According to ML-r2SCAN meta-GGA, MgCr6Ge6 in P6/mmm, No. 191 has a lowest plasma frequency of 2.05 eV.
According to ML-r2SCAN meta-GGA, Sc3Nb4Ru in P4/mmm, No. 123 has a lowest plasma frequency of 2.33 eV.